Machine-learning estimates, not calculations

Compound	Theory	Remark	Work of separation [J/m²]
ilmenite-type CaSnO3 (10-14) with a perovskite LaRhO3 (001) overlayer	ML-estimated r2SCAN+rVV10	-	2.08
Nb (110) bonded to ZnWO4 (010)	ML-estimated r2SCAN+rVV10	this method failed a lab check: a work of adhesion's change between two substrates	2.1
β-BaCu4S3 (011) with a cubic Ge (110) overlayer	ML-estimated r2SCAN+rVV10	-	1.13
cubic ZrN (100) with a cubic LaSn3 (100) overlayer	ML-estimated r2SCAN+rVV10	-	2.14
C40 TaGe2 (0001) with a MAX-phase Ti2AlN (0001) overlayer	ML-estimated r2SCAN+rVV10	-	5.46
R-3m Bi4Se3(0001) on Pnma TiB(001)	ML-estimated r2SCAN+rVV10	-	2.39
Pbcn Mo2C(010) on R-3m HgIn(01-12)	ML-estimated r2SCAN+rVV10	-	2.37
Cu (111) bonded to Al-terminated Ti3AlC2 (0001)	ML-estimated r2SCAN+rVV10	this method has passed no lab check, and failed one on pairs that react	3.21
hexagonal VP (10-10) with a B2 TiRe (100) overlayer	ML-estimated r2SCAN+rVV10	-	4.59
rock-salt LiF (100) with a perovskite LaLuO3 (100) overlayer	ML-estimated r2SCAN+rVV10	-	0.63
Re (0001) bonded to LiF (001)	ML-estimated r2SCAN+rVV10	this method failed a lab check: a work of adhesion's change between two substrates	0.37
tetragonal MnIr (101) with a L12 HfIr3 (100) overlayer	ML-estimated r2SCAN+rVV10	-	5.28
Pd (111) bonded to VSi2 (0001)	ML-estimated r2SCAN+rVV10	this method has passed no lab check, and failed one on pairs that react	4.43
tetragonal Cu2WS4 (001) with a monoclinic Cu2GeS3 (010) overlayer	ML-estimated r2SCAN+rVV10	-	0.24
tetragonal BiOCl (001) with a cubic AuZn (100) overlayer	ML-estimated r2SCAN+rVV10	this method failed a lab check: work of separation	0.42
rhombohedral CuInO2 (11-20) with a B2 VTc (110) overlayer	ML-estimated r2SCAN+rVV10	this method failed a lab check: work of separation	2.41
Pa-3 PtAs2(100) on Fm-3m HoN(100)	ML-estimated r2SCAN+rVV10	-	1.08
cubic Cs2GeF6 (111) with a hexagonal Sm (0001) overlayer	ML-estimated r2SCAN+rVV10	this method failed a lab check: work of separation	0.35
hexagonal SrPd5 (10-10) with a cubic ZrB12 (111) overlayer	ML-estimated r2SCAN+rVV10	-	3.94
hexagonal BaAg5 (11-21) with a tetragonal TaAs (001) overlayer	ML-estimated r2SCAN+rVV10	-	1.88
cubic RbAu (110) with a cubic Laves phase PrPt2 (110) overlayer	ML-estimated r2SCAN+rVV10	this method failed a lab check: work of separation	1.43
cubic MgPd (100) with an AuCu3-type TmIn3 (100) overlayer	ML-estimated r2SCAN+rVV10	-	3.15
cubic RbCaF3 (100) with a monoclinic HfTe3 (001) overlayer	ML-estimated r2SCAN+rVV10	this method failed a lab check: work of separation	0.25
orthorhombic PdGe (111) with a CrB-type TaB (010) overlayer	ML-estimated r2SCAN+rVV10	-	3.86